Surrogate-model predictions

According to ML-estimated HSE06, Si on O's site next to interstitial F in wurtzite BeO has a binding energy (positive if they attract) (Si_O(+2) + F_i(-1) → Si_O–F_i(+1)) of 4.23 eV. At the ML-HSE06 level, the Cr_i-Fe_i complex in MgO (Fm-3m) shows a binding energy associated with Cr_i(+1) + Fe_i(+1) → Cr_i–Fe_i(+2) of 0.06 eV. According to ML-estimated HSE06, P on S's site next to Y on Mo's site in 2H-MoS2 (P63/mmc) has a fixed-charge binding energy for P_S(-1) + Y_Mo(-2) → P_S–Y_Mo(-3) of -0.95 eV. At the surrogate HSE06 level, an extra, interstitial C atom beside Li at a Si site in beta-Si3N4 shows a binding energy of the complex formed via Li_Si(-3) + C_i(-2) → Li_Si–C_i(-5) of -2.03 eV. According to estimated HSE06, a Nb_Zr substitution paired with a nickel atom at an interstitial site in m-ZrO2 has a charge-conserving binding energy for Nb_Zr(+1) + Ni_i(0) → Nb_Zr–Ni_i(+1) of 0.32 eV. At the surrogate HSE06 level, an extra, interstitial Cl atom beside a Cd atom occupying an Al site in zinc-blende AlAs (F-43m) shows a binding energy (attraction positive) for Cd_Al(-1) + Cl_i(-1) → Cd_Al–Cl_i(-2) of -0.15 eV. According to ML-HSE06, Mg on Si's site next to interstitial vanadium (V, which isn't a vacancy) in diamond cubic Si (Fd-3m) has a binding energy of the complex for Fermi level at the valence band maximum (isolated defects minus complex) of 1.56 eV. At the surrogate HSE06 level, the Ca_Ga-W_Ga complex in wurtzite GaN (P63mc) shows a pair binding energy for a Fermi level at the conduction band's bottom of 0.4 eV.